Surrogate-model predictions for known or invented materials (not calculations)

Compound & Space group & Case & Method & Surface energy [J/m²] \\
\hline
Ta4ZrHf3N12 & R3, rhombohedral & (01-15) surface plane & ML-r2SCAN meta-GGA & 1.8 \\
Mg4SrO5 & Immm, orthorhombic & (010) surface plane & ML-r2SCAN meta-GGA & 0.8 \\
RhLaAs & P63/mmc, hexagonal & (10-10) surface plane & ML-r2SCAN meta-GGA & 1.3 \\
Pd3LaIn4 & R-3m & (11-23) surface & ML-r2SCAN meta-GGA & 0.9 \\
NbS5 & P21/m, monoclinic & (001) surface plane & ML-r2SCAN+rVV10 & 0.2 \\
AuCuSc2 & P4/mmm, tetragonal & (103) surface plane & ML-r2SCAN meta-GGA & 1.4 \\
Ga2Co3Fe & P4/mmm, tetragonal & (102) surface plane & ML-r2SCAN meta-GGA & 2.1 \\
IrTe5 & P2/m & (100) surface & ML-r2SCAN meta-GGA & 0.2 \\
Hf2W3Al & R-3m & (10-14) surface & ML-r2SCAN meta-GGA & 2.7 \\
MoRa3N4 & Fmm2, orthorhombic & (111) surface plane & ML-r2SCAN meta-GGA & 0.5 \\
Al2Te2S & C2221 & (310) surface & ML-r2SCAN+rVV10 & 0.5 \\
Ti16O31 & C2/m, monoclinic & (100) surface plane & ML-r2SCAN meta-GGA & 0.9 \\
TaRuO4 & I41md, tetragonal & (111) surface plane & ML-r2SCAN+rVV10 & 1.9 \\
Rh3Zr5Sb & P63/mcm, hexagonal & (10-11) surface plane & ML-r2SCAN meta-GGA & 1.6 \\
ZnMgSeS & P3m1, trigonal & (11-20) surface plane & ML-r2SCAN+rVV10 & 0.6 \\
Ag7CuMg16Ga8S32 & I-42m & (101) surface & ML-r2SCAN meta-GGA & 0.6 \\
YSi2 & P4/nmm & (001) surface & ML-r2SCAN meta-GGA & 0.9 \\
GaCo4Ni2Ge & P4/mmm, tetragonal & (100) surface plane & ML-r2SCAN meta-GGA & 1.9 \\
Pd5ZnLa & P4/mmm, tetragonal & (100) surface plane & ML-r2SCAN meta-GGA & 1.3 \\
Cr13Ti3 & Amm2, orthorhombic & (011) surface plane & ML-r2SCAN meta-GGA & 2.3 \\
Li3Y2BiSe6 & C2/m & (001) surface & ML-r2SCAN+rVV10 & 0.5 \\
Nb7Sc9Hf6N17 & Cm, monoclinic & (010) surface plane & ML-GGA-PBEsol & 2.1 \\
Hf3NaN4 & C2/m, monoclinic & (31-1) surface plane & ML-r2SCAN meta-GGA & 1.3 \\
Mg2Ni3Sn & P63/m & (21-30) surface & ML-GGA-PBEsol & 1.4 \\
Rh2GaGe & R-3m, rhombohedral & (02-21) surface plane & ML-r2SCAN meta-GGA & 1.2 \\
Al7Ga24BN32 & P1, triclinic & (20-1) surface plane & ML-r2SCAN meta-GGA & 1.8 \\
Bi3PbSn4 & I4/mcm, tetragonal & (301) surface plane & ML-r2SCAN+rVV10 & 0.5 \\
MoCd13NbMg3N12 & I4/mmm, tetragonal & (001) surface plane & ML-GGA-PBEsol & 0.5 \\
Ir2MnB2 & P-3m1, trigonal & (0001) surface plane & ML-DFT-LDA & 2.0 \\
Sc4Te5S & C2/m, monoclinic & (100) surface plane & ML-r2SCAN+rVV10 & 0.4 \\
Bi2ScAlSe6 & R3 & (01-12) surface & ML-r2SCAN+U & 0.3 \\
V2Os3H & I-4m2 & (105) surface & ML-r2SCAN meta-GGA & 2.9 \\